Calculated results with some random noise added

## w-AlN, 1NN complex of the Ga-on-Al substitution with the N vacancy
approximate HSE06 results
binding energy (positive if they attract) (Ga_Al(0) + v_N(-2) → Ga_Al–v_N(-2)): 1.29 eV

## zinc-blende InP (space group F-43m), interstitial H adjacent to the Cd_In substitutional defect
approximate HSE06 results
neutral-state association energy: 2.25 eV

## anatase (TiO2), vacant Ti site adjacent to substitutional Nb on the Ti site
approximate HSE06 results
stabilization energy of the pair in Nb_Ti(+1) + v_Ti(-4) → Nb_Ti–v_Ti(-3): 0.37 eV

## h-BN (space group P63/mmc), complex of a C_N substitution and a V_B vacancy
approximate HSE06 results
remark: C_N–v_B(-3) may not be converged; C_N–v_B can rearrange into a lower defect; v_B can rearrange into a lower defect
complex binding energy, C_N(-1) + v_B(-2) → C_N–v_B(-3): -0.53 eV

## quartz-type GeO2, Al_Ge substitution
approximate HSE06 results
(+1/0) level measured from the valence band maximum: 0.66 eV

## ZnTe (space group F-43m), mobile interstitial Ca [+2], zinc-blende
approximate r2SCAN results
migration barrier (in all three dimensions): 1.44 eV

## baddeleyite-type HfO2, F_O substitutional defect directly beside Mg occupying one Hf site
approximate HSE06 results
remark: the host may rearrange around F_O–Mg_Hf(+1)
transition level for +1/-1 relative to the VBM: 1.27 eV

## 4H-SiC (space group P63mc), nearest-neighbor pair of a Mg atom occupying a Si site and Al substituting for Si
approximate HSE06 results
-2/-3 level, VBM-referenced: 1.38 eV

## B4 ZnO, nearest-neighbor pair of Na substituting for Zn and substitutional Ag on the Zn sublattice
approximate HSE06 results
transition level above valence band (0/-1): 0.11 eV

## α-Al2O3, F occupying one O site and substitutional C on the Al site side by side
approximate HSE06 results
remark: C_Al–F_O(-4) can rearrange into a lower defect; C_Al–F_O(-4) has rearranged away from the named sites; C_Al–F_O(-4) may not be converged; C_Al–F_O can rearrange into a lower defect; the host may rearrange around C_Al(-3)
reaction energy gain for C_Al(-3) + F_O(-1) → C_Al–F_O(-4): 5.16 eV

## zircon (ZrSiO4), H interstitial immediately neighbouring a vacant Si site
approximate HSE06 results
remark: the host may rearrange around v_Si–H_i(0); the host may rearrange around v_Si(-1); v_Si can rearrange into a lower defect
association energy for v_Si(-1) + H_i(+1) → v_Si–H_i(0): 2.7 eV

## β-Ga2O3, vacant O site paired with the C-on-O substitution at nearest-neighbour distance
approximate HSE06 results
binding energy of the complex formed via C_O(0) + v_O(+2) → C_O–v_O(+2): 0.18 eV

## GaN, interstitial Ru atom with charge +2, wurtzite
approximate r2SCAN results
remark: At the highest saddle the closed shell isn't the lowest electronic state; If the spin changes on the way, to 2 unpaired electrons, the barrier in r2SCAN could be as low as 2.25 eV; If the spin changes on the way, to 2 unpaired electrons, the barrier in HSE06 could be as low as 2.46 eV
kinetic barrier to long-range diffusion (within the (0 0 1) plane): 2.26 eV

## 2H-MoS2 (space group P63/mmc), nearest-neighbor pair of a H atom at an interstitial site and Cl at a S site
approximate HSE06 results
CBM-referenced depth of ε(+2/0): 1.41 eV

## ZrO2, Cl on interstitial sites with charge -1, tetragonal
approximate r2SCAN results
remark: The r2SCAN search in the smaller supercell gave a path whose top lies 0.7 eV above this path's highest saddle in that same cell; With this defect the whole of the smaller supercell can distort from the tetragonal structure, and fall in r2SCAN by 1.8 eV; The lowest form's or the saddle's largest moves, in the smaller cell and then in HSE06, add up to over 0.8 Å, so HSE06's value is less sure
diffusion barrier (within the (0 0 1) plane): 0.81 eV

## Hf0.5Zr0.5O2 in hafnia's polar orthorhombic form, with Hf and Zr in alternate (001) planes, nearest-neighbor pair of scandium in place of one hafnium atom and a gallium atom occupying a hafnium site
approximate HSE06 results
remark: the host may rearrange around Ga_Hf–Sc_Hf(0)
fixed-charge binding energy for Ga_Hf(0) + Sc_Hf(0) → Ga_Hf–Sc_Hf(0): 0.66 eV

## zinc-blende AlAs, nearest-neighbor pair of interstitial H and C replacing an As atom
approximate HSE06 results
0/-2 level relative to the VBM: 1.59 eV

## rutile SnO2, single H interstitial and N at a site normally held by O side by side
approximate HSE06 results
remark: N_O–H_i(+5) may not be converged; the host may rearrange around N_O–H_i(+5)
transition level above valence band (+5/+2): 0.97 eV

## bixbyite In2O3, Ga replacing an In atom next to a V_O vacancy
approximate HSE06 results
Fermi-level-dependent binding energy at the host's own trapped hole's level: 0.09 eV

## InGaZnO4 (space group P2/m), N interstitial in the +3 charge state, ordered crystalline
approximate r2SCAN results
kinetic barrier to long-range diffusion (along [0 1 0]): 1.1 eV

## silicon, S replacing a Si atom paired with an extra, interstitial F atom
approximate HSE06 results
binding energy when E_F lies at the conduction band's bottom: 1.6 eV

## TaC (space group Fm-3m), Ga(Ta) diffusing via V(Ta), rock-salt
approximate r2SCAN results
remark: The lowest form has the vacancy as far from the guest as the definition allows, so they may repel, and be kept together only by the definition
migration barrier (in all three dimensions): 5.01 eV

## α-quartz SiO2, substitutional Ge on the Si site in the first coordination shell of interstitial O
approximate HSE06 results
ε(+1/0) − E_V: 1.73 eV

## tetragonal SrTiO3, La on the Sr sublattice and F at a site normally held by O side by side
approximate HSE06 results
remark: sensitive to the host's soft mode; the perfect host can distort, which the reference lacks
E_B (neutral): 0.07 eV

## cubic Y2O3, nearest-neighbour pair of interstitial O and the H interstitial
approximate HSE06 results
binding energy for all-neutral constituents: 3.41 eV

## CaF2 (space group Fm-3m), interstitially diffusing Sb [+3], fluorite-type
approximate HSE06 results
remark: 4 of the search's elastic bands or relaxations gave no result, which could hide a lower path; r2SCAN's barrier changed by -0.60 eV from the smaller supercell to the larger, so it may not be converged in the cell's size
migration enthalpy (in all three dimensions): 2.05 eV

## zinc-blende GaP, gallium vacancy
approximate HSE06 results
remark: v_Ga can rearrange into a lower defect
(-1/-2) level measured from the valence band maximum: 0.51 eV

## C-type Sc2O3, Al on Sc's site next to interstitial H
approximate HSE06 results
binding energy (positive if they attract) (Fermi level at mid-gap): -0.18 eV

## CuAu-I ordered InGaAs2, beryllium substituting for gallium next to a gallium vacancy, an ordered alloy
approximate HSE06 results
remark: Be_Ga–v_Ga(-1) can rearrange into a lower defect; Be_Ga–v_Ga can rearrange into a lower defect
ε(-1/-2) above the valence band maximum: 0.09 eV

## SiGe, ordered as zinc blende (the real alloy is random), Sn substituting for Ge paired with Sn substituting for Ge
approximate HSE06 results
remark: Sn_Ge–Sn_Ge(0) can rearrange into a lower defect; Sn_Ge(0) can rearrange into a lower defect
neutral binding energy: -0.04 eV

## GaSb-I, vacancy left by a missing Sb atom with one H atom in an interstitial position as its nearest neighbour
approximate HSE06 results
remark: v_Sb–H_i can rearrange into a lower defect
+2/0 thermodynamic level (from VBM): 0.95 eV